About these data: all values are estimated by a machine-learned model of the named method and are neither calculated nor measured. Some random noise has been added.

The binding energy (positive if they attract) (between neutral defects) for the Pd_{Si}-Ba_{Si} complex in silicon-I, according to ML-hybrid DFT (HSE06), is 1.6 eV.
Using ML-hybrid DFT (HSE06), we find that the binding energy of the complex (neutral defects, isolated defects minus complex) for a barium atom occupying a germanium lattice site complexed with a nitrogen interstitial defect in zincblende Si<sub>0.5</sub>Ge<sub>0.5</sub> (F-43m, ordered alloy phase) is 2.8 eV.
According to ML-hybrid DFT (HSE06), the binding energy (positive if they attract) (between neutral defects) for a nearest-neighbor Mn_i–Nb_Ge pair in Ge equals about 1.41 eV.
Note on a cluster of two In and two Si substituted next to a vacancy in α-Ge (remark: all defects neutral): total binding energy with ML-hybrid DFT (HSE06) is 2.39 eV.
The ML-hybrid DFT (HSE06) prediction for the complex binding energy (neutral pair from neutral constituents, positive if bound) of the F-O pair (F_Si–O_i) in zinc-blende Si0.5Ge0.5 (chemically ordered alloy) is 1.5 eV.
Going by ML-hybrid DFT (HSE06), the incremental interstitial binding energy for Ni at an interstitial site added to a vacancy with one P on neighbouring lattice sites in Ge (germanium) (remark: all defects neutral) should be about 3.3 eV.
The ML-hybrid DFT (HSE06) data give the binding energy of the complex (neutral pair from neutral constituents, isolated defects minus complex) for Al on Si's site next to interstitial S in zinc-blende SiGe (F-43m, an ordered alloy) as about 1.2 eV.
The E$_b$ for neutral pair from neutral constituents (positive if bound) that ML-hybrid DFT (HSE06) assigns to the molybdenum–aluminum complex (Mo$_{Si}$–Al$_{i}$) in silicon (Si) is 2.61 eV.
The short answer is that the ML-hybrid DFT (HSE06) binding energy (positive if they attract) (between neutral defects) for the palladium–molybdenum complex (Pd_i–Mo_Ge) in diamond-cubic Ge (Fd-3m, cubic) is 1.2 eV.
We report the ML-hybrid DFT (HSE06) E_bind (neutral defects, > 0 is attractive) for the W_i–Sb_Ge complex in zinc-blende GeSi (an ordered alloy) as 0.06 eV.
At the ML-hybrid DFT (HSE06) level, the association energy (positive if bound) for neutral defects for Br on Ge's site next to Ta on Ge's site in zinc-blende SiGe (F-43m, an ordered alloy) is 1.0 eV.
For the interstitial-to-cluster binding energy for the complex formed when the Zr_i defect joins a monovacancy with four Te substituted in its first shell in elemental silicon-I (remark: all defects neutral), the ML-hybrid DFT (HSE06) value is 0.4 eV.
